Machine-learning estimates for materials that may not exist:

With ML-r2SCAN+rVV10 with HSE06 band edges, we obtain for the Al3Sc(111)–LaAlO3(10−10) interface an n-type SBH of 1.34 eV.

With ML-r2SCAN+rVV10 with HSE06 band edges, we obtain for the Pt3Sn(111)–La2SiO5(−101) interface an n-type SBH of 3.47 eV.

With ML-r2SCAN+rVV10 with HSE06 band edges, we obtain for Hf(0001) on NaCl(001) (rock salt structure) an n-type SBH of 1.93 eV.

With ML-r2SCAN+rVV10 with HSE06 band edges, we obtain for the CuPd(110)–Ta2O5(100) interface an n-type SBH of 0.86 eV.

Calculations on Tl(0001) on SrO(110) (rock salt structure) with ML-r2SCAN+rVV10 with HSE06 band edges yield an n-type SBH of 1.55 eV.

With ML-r2SCAN+rVV10 with HSE06 band edges, we obtain for the Cd(0001)–KBr(110) interface an n-type SBH of 2.27 eV.

Calculations on the Sn(100)–SrSnO3(001) interface with ML-r2SCAN+rVV10 with HSE06 band edges yield an n-type SBH of 0.21 eV.

With ML-r2SCAN+rVV10 with HSE06 band edges, we obtain for the RuAl(110)–LaPO4(001) interface an n-type SBH of 3.17 eV.

Calculations on the Al(001)–α-cristobalite-type SiO2(111) interface with ML-r2SCAN+rVV10 with HSE06 band edges yield an n-type SBH of 4.20 eV.

Calculations on the Pb(111)–MgSiN2(010) interface with ML-r2SCAN+rVV10 with HSE06 band edges yield an n-type SBH of 2.87 eV.

With ML-r2SCAN+rVV10 with HSE06 band edges, we obtain for Re(0001) on NaTaO3(001) (orthorhombic perovskite structure) an n-type SBH of 0.32 eV.

Calculations on the CuPd(110)–LiYF4(112) interface with ML-r2SCAN+rVV10 with HSE06 band edges yield an n-type SBH of 4.50 eV.

Calculations on Re(0001) on BeO(10−10) (wurtzite structure) with ML-r2SCAN+rVV10 with HSE06 band edges yield an n-type SBH of 5.35 eV.

Calculations on the Pt3Sn(111)–tetragonal zirconia-type ZrO2(001) interface with ML-r2SCAN+rVV10 with HSE06 band edges yield an n-type SBH of 1.57 eV.

Calculations on the Pd(001)–MgTiO3(10−14) interface with ML-r2SCAN+rVV10 with HSE06 band edges yield an n-type SBH of 1.69 eV.

Calculations on Ce(001) on MgO(110) (rock salt structure) with ML-r2SCAN+rVV10 with HSE06 band edges yield an n-type SBH of 2.11 eV.

With ML-r2SCAN+rVV10 with HSE06 band edges, we obtain for the Ru(0001)–B2O3(01−11) interface an n-type SBH of 3.37 eV.

With ML-r2SCAN+rVV10 with HSE06 band edges, we obtain for the CuAu(101)–rutile-type SiO2(110) interface an n-type SBH of 3.51 eV.

With ML-r2SCAN+rVV10 with HSE06 band edges, we obtain for the Ta(110)–CuAlO2(01−12) interface an n-type SBH of 1.77 eV.

Calculations on the TiN(001)–Li2O(110) interface with ML-r2SCAN+rVV10 with HSE06 band edges yield an n-type SBH of 2.65 eV.

With ML-r2SCAN+rVV10 with HSE06 band edges, we obtain for the Rh(111)–TiO2-terminated BaTiO3(001) interface an n-type SBH of 0.33 eV.

With ML-r2SCAN+rVV10 with HSE06 band edges, we obtain for the Rh(001)–Sn-terminated CaSnO3(010) interface an n-type SBH of 1.72 eV.

With ML-r2SCAN+rVV10 with HSE06 band edges, we obtain for the Pd(111)–tetragonal zirconia-type HfO2(001) interface an n-type SBH of 2.37 eV.

With ML-r2SCAN+rVV10 with HSE06 band edges, we obtain for the CuZn(110)–BaO(110) interface an n-type SBH of 0.77 eV.

Calculations on the Pb(111)–anatase-type TiO2(001) interface with ML-r2SCAN+rVV10 with HSE06 band edges yield an n-type SBH of 0.08 eV.

With ML-r2SCAN+rVV10 with HSE06 band edges, we obtain for the Rh(111)–CaSnO3(001) interface an n-type SBH of 1.06 eV.

With ML-r2SCAN+rVV10 with HSE06 band edges, we obtain for the Os(0001)–YAlO3(100) interface an n-type SBH of 3.53 eV.

With ML-r2SCAN+rVV10 with HSE06 band edges, we obtain for the TiN(001)–α-silicon nitride-type Si3N4(10−10) interface an n-type SBH of 3.55 eV.

With ML-r2SCAN+rVV10 with HSE06 band edges, we obtain for Ca(001) on BaO(110) (rock salt structure) an n-type SBH of -0.19 eV.

Calculations on the Al(001)–corundum-type In2O3(0001) interface with ML-r2SCAN+rVV10 with HSE06 band edges yield an n-type SBH of -0.74 eV.

Calculations on the Pt(111)–Ta3N5(110) interface with ML-r2SCAN+rVV10 with HSE06 band edges yield an n-type SBH of 0.85 eV.

Calculations on the Nb(110)–MoO3(100) interface with ML-r2SCAN+rVV10 with HSE06 band edges yield an n-type SBH of 0.34 eV.